Estimates, from a fitted model

Columns: ML-estimated θ_D [K]; ML-estimated bulk modulus K [GPa]; ML-estimated highest zone-centre phonon frequency [THz]
Eu13Sr2 is 120 11.7 3.2
ScPt2Se2 is 220 117 7.8
NdTi3 is 280 74 7.1
MgSnP2 is 350 63 11
Ca2Mn3P4H2O16 is 490 77 51
LaAl4Ge2Rh (P4/mmm, #123) is 370 96 11
TaNiB is 500 275 19
SnBRu2 is 380 230 16
YSi3Os (Cmmm) is 370 142 13
In2.21Hg1.685S4.25O0.75 (P6_3mc, #186) is 190 56 15
In0.85Si0.15 is 130 45.5 5.4
Mo0.95Nb0.05 (Im-3m, #229) is 450 260 8.4
Fe0.15Ni0.85 is 450 185 9.1
KBeP is 440 40.2 20
Ca5As9 is 300 46.1 7.8
YNi4As2 is 380 148 8.4
LaCoC2 is 450 148 32
LiLuW2O8 (C2/c, #15) is 330 123 28
NaCoO3 is 360 46.6 22
LiNO2 is 360 25.7 41
FeNdSi is 310 79 10
Ca3.72Nd0.28Bi3 is 180 41.5 5.9
Au0.7Sn0.3 is 150 108 4.4
Mg3Pt7 is 280 186 8.2